Properties predicted by machine learning for materials that may not exist (not first-principles results).

Sm4Sn2CN2O9 (space group P-3m1) by ML-HSE06 hybrid DFT → electronic contribution to the dielectric constant 4.02
Zr5Pb3 on c-BN(110) by ML-r2SCAN with HSE06 band edges (remark: this method failed a lab check) → n-type Schottky barrier height 2.90 eV
YTeBi2 (space group P4/nmm), (0 0 1) face by ML-r2SCAN+rVV10 → work function Φ 4.38 eV
Na3MgSiBiO6 (space group P-1), (110) surface, from the bulk band edges by ML-r2SCAN meta-GGA → E_vac − E_VBM 4.82 eV
Co7Ge2 (space group P21/m), (31-1) surface by ML-r2SCAN+rVV10 → work function Φ 4.81 eV
KScMg4S6 (space group R-3m), temperature: 300 by ML-r2SCAN meta-GGA → isotopically pure average lattice thermal conductivity at 300 K (r2SCAN, BTE) 10.2 W/m-K
Ba2Al5As5 (space group P3m1), (10-11) face by ML-r2SCAN meta-GGA → surface energy σ 0.57 J/m2
Cu10O13N3 (space group Cm) by ML-r2SCAN meta-GGA → estimated electronic band gap 0.00 eV
Ni3Si–ZnO(0001) interface by ML-r2SCAN meta-GGA → interfacial energy 1.55 J/m2
Fe3Cr2As4 (space group P-3m1) by ML-r2SCAN meta-GGA → estimated electronic band gap 0.00 eV
Si12Ir9PdRh2 (space group P21/m) by ML-r2SCAN meta-GGA → electron-phonon resistivity at 300 K 38.2 micro-ohm cm
Ca4SnAs4 (space group Cc) by ML-r2SCAN meta-GGA → compression modulus 43.8 GPa
Te3VO4 (space group P63) by ML-r2SCAN meta-GGA → elastic shear modulus 14.6 GPa
BiSc6Te5 (space group C2/m) by ML-r2SCAN+rVV10 → estimated electronic band gap 0.00 eV
AgNbO3/BaZrO3 heterostructure, coherently strained to (001)-oriented SrZr0.25Ti0.75O3 by an ML model of a dielectric-dependent hybrid + SOC (remark: this method failed a lab check) → VBM of the first layer relative to the second layer 1.07 eV
Hf-Zr-Nb-O glass (cation ratio Hf:Zr:Nb = 63:20:17) by ML-r2SCAN with HSE06's shift (remark: a learned potential made the glass; this method failed a lab check) → estimated Tauc bandgap Eg 4.44 eV
Ba3Pt2Ga2 (space group Immm) by ML-r2SCAN meta-GGA → elastic shear modulus 11.5 GPa
Fe4CoIn (space group P3m1) by ML-r2SCAN meta-GGA → compression modulus 147 GPa
NbTe5 (space group P21/m), (0 0 1) face by ML-r2SCAN meta-GGA → work function Φ 4.50 eV
CaIn3Te4Pd (space group P63/mmc) by ML-r2SCAN meta-GGA → estimated electronic band gap 0.00 eV
Li3USn2S6 (space group C2/m) by ML-r2SCAN meta-GGA → low-frequency dielectric constant 49.0
Cd5Hg7Te6Se6 (space group P-1) by ML-r2SCAN meta-GGA (remark: without LO-TO splitting) → highest Γ-point phonon frequency 187 cm^-1
La2CoNi3Sb4 (space group P-4m2), neutral Va_Co center, Co-rich growth conditions by ML-r2SCAN meta-GGA → formation energy E_f -0.03 eV
MgSnAs2 (space group I-42d), (1 0 1) face by ML-r2SCAN+rVV10 → surface energy σ 0.86 J/m2
Si4Ir5 (space group C2/m) by ML-r2SCAN meta-GGA → ħω_p 3.73 eV
Pt7ZnGe2 (space group I4/mmm) by ML-r2SCAN meta-GGA → elastic shear modulus 60 GPa
Rh2Ni2Fe (space group P4/mbm), (1 0 0) face by an ML model of the study of adsorption in HSE06 (starting from r2SCAN's structures) → hydrogen adsorption energy calculated with the HSE06 hybrid functional -0.72 eV
CaZn4Al2 (space group I4/mmm) by ML-r2SCAN meta-GGA → electron-phonon resistivity at 300 K 12.7 micro-ohm cm
AuCu3–F-terminated diamond(001) interface by ML-r2SCAN with HSE06 band edges (remark: this method failed a lab check) → n-type Schottky barrier height 1.47 eV
PdSnGe (space group Pmn21), (010) surface by ML-r2SCAN meta-GGA → surface energy σ 0.86 J/m2
Mo2Si2O7 (space group Fdd2), 300 K by ML-r2SCAN+U → lattice thermal conductivity without isotope scattering 11.0 W/m-K
Al alloyed with Zr (T = 900 K) by ML-r2SCAN meta-GGA → Gibbs free energy of grain boundary segregation -0.42 eV